Machine-learning estimates, not calculations

[estimated DFT-r2SCAN] wurtzite zinc oxide in No. 186, interstitial Ag (Ag_i) diffusion, 2+ charge state: migration barrier = 0.53 eV
[ML-estimated DFT-HSE06] 2H-WSe2 in P63/mmc, C on W's site next to P on Se's site: association energy (energy released on pairing) for p-type limit, E_F = E_v = 0.48 eV
[estimated DFT-HSE06] ZrO2 in P42/nmc, Si migration by the vacancy mechanism, tetragonal, on O's site, paired with a vacancy of O, charge +2: migration barrier = 2.03 eV
[ML-estimated DFT-HSE06] rutile tin dioxide, N–Ti complex (N_O–Ti_Sn): association energy (energy released on pairing) for N_O^{4+} + Ti_Sn^{+} → (N_O–Ti_Sn)^{5+} = 1.11 eV